{"compound": "PdAs2 contact to Ga2AsSb(110)", "method": "ML-DFT-r2SCAN", "interface energy E_int [J/m^2]": 0.73}